Surrogate-model predictions

formula; space group; system; method; remark; result
low quartz (SiO2); -; C at the Si position paired with Y at the Si position; ML-predicted hybrid DFT (HSE06); shallow levels aren't counted; transition level above valence band (+1/0) 1.06 eV
monoclinic HfO2; P21/c, #14; Li at the Hf position paired with F at an interstitial site; ML-hybrid DFT (HSE06); shallow levels aren't counted; transition level above valence band (-2/-4) 2.53 eV
monoclinic ZrO2; P21/c; F on O's site next to Fe on Zr's site; ML-estimated hybrid DFT (HSE06); shallow levels aren't counted; transition level above valence band (0/-1) 3.04 eV
sapphire (Al2O3); -; In at the Al position paired with Mo at the Al position; ML-hybrid DFT (HSE06); shallow levels aren't counted; transition level above valence band (+2/+1) 2.65 eV
wurtzite AlN; -; Ag at the Al position paired with an Al vacancy; ML-estimated hybrid DFT (HSE06); shallow levels aren't counted; transition level above valence band (-3/-4) 3.19 eV
β-Ga2O3; C2/m; N on O's site next to Sn on Ga's site; ML-predicted hybrid DFT (HSE06); shallow levels aren't counted; transition level above valence band (+5/+2) 0.55 eV
diamond cubic Si; -; substitutional Se dopant paired with Na at an interstitial site; estimated hybrid DFT (HSE06); shallow levels aren't counted; transition level above valence band (+2/+1) 0.21 eV
diamond-cubic Ge; Fd-3m; Ba on Ge's site next to Bi on Ge's site; ML-hybrid DFT (HSE06); shallow levels aren't counted; transition level above valence band (+1/0) 0.4 eV
4H-SiC; P63mc, #186; Hf at the C position paired with Mn at an interstitial site; ML-predicted hybrid DFT (HSE06); shallow levels aren't counted; transition level above valence band (0/-1) 3.12 eV
monoclinic HfZrO4; Pc, #7; Be at an interstitial site paired with the O self-interstitial, an ordered alloy; ML-predicted hybrid DFT (HSE06); shallow levels aren't counted; transition level above valence band (+3/+2) 0.43 eV
β-Si3N4; P63/m; Ag on Si's site next to Hf on Si's site; estimated hybrid DFT (HSE06); shallow levels aren't counted; transition level above valence band (-1/-2) 2.22 eV